# Approximate values from a learned model for possibly hypothetical materials

With ML-r2SCAN+rVV10, we obtain for cubic InP(110) with a fcc Pt(100) overlayer an interface dipole potential step ΔV of 1.2 eV.

Calculations on Pbcn CaNb2O6(100) on I-42d AgAlS2(101) with ML-r2SCAN+rVV10 yield an interface dipole potential step ΔV of -3.3 eV.

Calculations on trigonal Se(10-10) with an antifluorite Li2O(111) overlayer with ML-r2SCAN+rVV10 yield an interface dipole potential step ΔV of -0.7 eV.

With ML-r2SCAN+rVV10, we obtain for orthorhombic In4Te3(100) with a trigonal CaI2(0001) overlayer an interface dipole potential step ΔV of -0.2 eV.

With ML-r2SCAN+rVV10, we obtain for C2/c GdNbO4(010) on P63mc CdS(10-10) an interface dipole potential step ΔV of -0.4 eV.

With ML-r2SCAN+rVV10, we obtain for P63/mmc Er(10-11) on Fm-3m BaS(100), fit 2 an interface dipole potential step ΔV of 1.5 eV.

Calculations on P21/c Pb2O3(10-1) on F-43m YNiBi(110) with ML-r2SCAN+rVV10 yield an interface dipole potential step ΔV of 1.2 eV.

Calculations on rhombohedral ZnSnF6(01-12) with a trigonal MgCl2(0001) overlayer with ML-r2SCAN+rVV10 yield an interface dipole potential step ΔV of 0.1 eV.

With ML-r2SCAN+rVV10, we obtain for cubic CdTe(100) with a cubic Na2Se(111) overlayer an interface dipole potential step ΔV of -1.7 eV.

Calculations on orthorhombic LaYO3(100) with a B2 TbMg(110) overlayer with ML-r2SCAN+rVV10 yield an interface dipole potential step ΔV of 1.8 eV.

With ML-r2SCAN+rVV10, we obtain for rhombohedral NaScO2(10-14) with a rhombohedral HgIn(11-20) overlayer an interface dipole potential step ΔV of 1.5 eV.

With ML-r2SCAN+rVV10, we obtain for P-62m Pd2Si(10-10) on C2/m Lu2Si2O7(010) an interface dipole potential step ΔV of 1.9 eV.

Calculations on cubic PbTe(100) with an orthorhombic GeS(001) overlayer with ML-r2SCAN+rVV10 yield an interface dipole potential step ΔV of 0.2 eV.

Calculations on rhombohedral BaSnF6(01-12) with a cubic TiW(100) [bcc (100)] overlayer with ML-r2SCAN+rVV10 yield an interface dipole potential step ΔV of -0.4 eV.

Calculations on orthorhombic Ag2GeO3(001) with a tetragonal CaO2(001) overlayer with ML-r2SCAN+rVV10 yield an interface dipole potential step ΔV of -1.0 eV.

Calculations on Pnnm RuP2(101) on Imma SiB3(010) with ML-r2SCAN+rVV10 yield an interface dipole potential step ΔV of 0.1 eV.

With ML-r2SCAN+rVV10, we obtain for rhombohedral Al2O3(01-12) with a hexagonal Dy(10-10) overlayer an interface dipole potential step ΔV of 0.5 eV.

Calculations on tetragonal BaS3(100) with an orthorhombic LaGaO3(100) overlayer, fit 2 with ML-r2SCAN+rVV10 yield an interface dipole potential step ΔV of -0.5 eV.

Calculations on P42/mnm CoF2(110) on P4/nmm BaHfN2(001), fit 2 with ML-r2SCAN+rVV10 yield an interface dipole potential step ΔV of 2.5 eV.

With ML-r2SCAN+rVV10, we obtain for tetragonal CdZnTe2(001) [zincblende (100)] with a CrB-type NiB(110) overlayer an interface dipole potential step ΔV of 0.2 eV.

With ML-r2SCAN+rVV10, we obtain for orthorhombic Si2CN4(100) with a perovskite LaLuO3(001) overlayer an interface dipole potential step ΔV of -2.0 eV.

Calculations on rock-salt NaI(100) with a tetragonal SnO2(100) overlayer with ML-r2SCAN+rVV10 yield an interface dipole potential step ΔV of 1.1 eV.

Calculations on cubic ScAuSn(110) with a zinc-blende ZnTe(110) overlayer with ML-r2SCAN+rVV10 yield an interface dipole potential step ΔV of -0.2 eV.

With ML-r2SCAN+rVV10, we obtain for P-3m1 MgBr2(0001) on Immm Na2PtO2(001) an interface dipole potential step ΔV of -0.1 eV.